{"compound": "CsMoO6Ta", "space_group": "Ima2", "method": "ML-DFT (r2SCAN)", "optical permittivity ε_opt": 4.49}
{"compound": "Ag2AlInO4", "space_group": "P-3m1", "system": "substitutional calcium impurity at the silver site (Ca_Ag)", "method": "ML-r2SCAN with HSE06 band edges", "remark": "further charges may be stable", "transition level ε(+1/0) measured from the VBM [eV]": 1.97}
{"compound": "amorphous Sb18Si24S58", "method": "ML-DFT (r2SCAN)", "remark": "a learned potential made the glass", "zero-frequency dielectric constant": 8.2}
{"compound": "CdAlSbS", "space_group": "R3m", "method": "ML-r2SCAN+rVV10", "remark": "without LO-TO splitting", "highest-frequency Γ mode without LO–TO splitting [1/cm]": 409}
{"compound": "CCr4Ge3", "space_group": "P63/mmc", "method": "ML-DFT (PBEsol)", "shear modulus G [GPa]": 107}
{"compound": "Cr3In6Na(101)", "space_group": "P4/mmm", "method": "ML-r2SCAN+rVV10", "surface formation energy [J/m²]": 0.87}
{"compound": "ZnGa2Te4", "space_group": "I-4", "system": "Nd on Zn's site, in the growth that favours it most", "method": "ML-r2SCAN+rVV10 with HSE06 band edges", "remark": "further charges may be stable", "formation energy for E_F in the middle of the band gap [eV]": 2.02}
{"compound": "Na2CdSi2O6", "space_group": "Pmn21", "system": "Cd and Si on each other's sites, charge: 0", "method": "ML-DFT (r2SCAN)", "energy cost of swapping two nearby atoms [eV]": 3.51}
{"compound": "BaCsP", "space_group": "P4/nmm", "method": "ML-r2SCAN+rVV10", "electron effective mass [m_e]": 0.39}
{"compound": "Hg2O4Ti", "space_group": "Fddd", "method": "ML-r2SCAN+U", "bulk modulus [GPa]": 58}
{"compound": "Rh", "system": "dilute Ge impurity", "method": "ML-DFT (r2SCAN)", "heat of solution ΔH_sol from the pure element [eV]": -0.80}
{"compound": "AlBa2Zn2", "space_group": "Pmmn", "method": "ML-DFT (r2SCAN)", "Drude plasma frequency [eV]": 2.63}
{"compound": "CaHfO8Ta2", "space_group": "C2/c", "method": "ML-hybrid DFT (HSE06)", "predicted energy gap [eV]": 5.86}
{"compound": "CaS", "space_group": "R3m", "system": "sulfur vacancy (V_S)", "method": "ML-hybrid DFT (HSE06)", "remark": "further charges may be stable", "transition level ε(0/−1) measured from the VBM [eV]": 3.82}
{"compound": "Ag7C23HfZr30", "space_group": "P63/mmc", "method": "ML-DFT (r2SCAN)", "bulk modulus [GPa]": 165}
{"compound": "N2OSc2Sr(101)", "space_group": "P21/m", "method": "ML-DFT (r2SCAN)", "ionisation energy [eV]": 3.05}